These calculated values have been blurred a little, so none is exact.

The approximate HSE06 data give the migration energy barrier Em parallel to the (0 0 1) plane for diffusion of interstitial Na in wurtzite ZnO (charge state +1) as 0.49 eV.
The predicted segregation energy E_seg from the AlN interior for the AlN/GaN(0001) heterojunction with an interfacial H interstitial (2.85×10¹⁴ cm⁻²), using approximate HSE06, is about -0.03 eV.
Here the change in ΔEv and ΔEc (GaP − Si) for Pb substituting for Si at the interface between GaP and the Si(001) substrate (1.69×10¹⁴ cm⁻²) is given by approximate r²SCAN as about 0.12 eV.
For a system consisting of a native O interstitial complexed with Si on the Al site in α-Al₂O₃, the approximate HSE06 (-1/-3) thermodynamic transition level above the valence band edge is 7.60 eV.
The complex binding energy (In_Hf⁻¹ + S_O⁺² → (In_Hf–S_O)⁺¹, > 0 is attractive) that approximate HSE06 assigns to S on the O site complexed with In on the Hf site in monoclinic HfO₂ (P2₁/c, #14) (remark: a level of In_Hf–S_O may be missing) is 1.1 eV.
The energy of the highest-lying transition state in which the impurity atom moves that approximate HSE06 assigns to Cl migration by the vacancy mechanism in Sc2O3 (Ia-3, bixbyite, on O's site, paired with a vacancy of O, charge +3) is 1.71 eV.
The table lists the approximate HSE06 complex binding energy (neutral defects, > 0 is attractive) for P on the Si site complexed with Ga on the Si site in α-quartz SiO₂ (P3₂21, #154) as about 6.35 eV.
As for O-vacancy-assisted migration of O-site N in tetragonal SnO (charge state -1) (remark: In r2SCAN, at the highest saddle, a mostly filled level lies 0.15 eV above the host's conduction edge, so with that method's gap the defect may not hold this charge there), the migration energy barrier Em parallel to the (0 0 1) plane with approximate HSE06 comes out at 1.8 eV.
The predicted complex binding energy (C_Si⁰ + v_Si⁻¹ → (C_Si–v_Si)⁻¹, > 0 is attractive) for a C-vacancy complex in Si-I, using approximate HSE06, is 0.54 eV.
Approximate PBE0 puts the complex binding energy (Ge_Si⁰ + v_N⁻² → (Ge_Si–v_N)⁻², > 0 is attractive) for a missing N atom complexed with Ge on the Si site in β-Si₃N₄ at about 1.61 eV.
Going by approximate r²SCAN, the solute segregation energy ΔE_seg referenced to a bulk-like site in Si for Be substituting for Si at the interface between GaP and the Si(001) substrate (1.69×10¹⁴ cm⁻²) should be -1.10 eV.
For reference, the approximate r²SCAN solute segregation energy at the strongest trapping site for Au with Y in solid solution (900 K) is -0.5 eV.
